ML-r²SCAN predicts that Ti2Ni9In (P4/mmm) has an interband ε2 (5 eV) of 6.68. ML-r²SCAN predicts that Sr2Pd3Yb4Pb (P-4m2) has an interband ε2 (5 eV) of 4.63.